Surrogate-model predictions

monoclinic hafnia [#14], Hf-N pair (Hf_i–N_i) by ML-estimated hybrid DFT (HSE06) (remark: shallow levels aren't counted) => (+/3+) charge transition level above the VBM 2.91 eV
gallium nitride (GaN), O-P pair (O_N–P_Ga) by estimated hybrid DFT (HSE06) => binding energy of the complex (positive means attraction) for Fermi energy at mid-gap -1.45 eV